Learned estimates of DFT results for known or invented materials (not simulated directly)

With ML-r²SCAN, quasi-harmonic to first order, we obtain for Co2MgSe3S (P-1, #2) a direction-averaged linear expansion coefficient α_L(300 K) computed with the r2SCAN functional of 11 ×10⁻⁶ K⁻¹.
With ML-HSE06 with spin–orbit coupling, we obtain for an InGaAs (In fraction 0.6875)/In0.4375Ga0.5625As0.75Sb0.25 heterostructure, (001) orientation, at the in-plane lattice constant of In0.0625Al0.9375P (remark: this method failed a lab check) a valence band offset ΔE_v (positive if lower in In0.4375Ga0.5625As0.75Sb0.25) of -0.3 eV.
Calculations on a-Si0.7Al0.3O1.439N0.274 with ML-r²SCAN+rVV10 (remark: a learned potential made the glass) yield a Young's modulus E of 107 GPa.
With ML-r²SCAN+rVV10, we obtain for Ag4Mg3IBr9 (I-42m, #121) a formation energy from the elements of -1.0 eV/atom.